Rough figures, taken from calculations and perturbed at random

approximate HSE predicts that In_Hf-S_O in monoclinic hafnium dioxide (remark: a level of In_Hf–S_O may be missing) has a binding energy (positive if they attract) (between neutral defects) of 2.08 eV. approximate HSE predicts that S_C-Si_C in 4H-carborundum has a binding energy (positive if they attract) (between neutral defects) of 0.17 eV. approximate HSE predicts that C_Si-Fe_i in c-elemental silicon has a binding energy (positive if they attract) (between neutral defects) of -0.43 eV.